columbite Ta$_2$CdO$_6$(010) surface by ML-r2SCAN → scalar surface stress ½ Tr f (positive if tensile) 1.1 N/m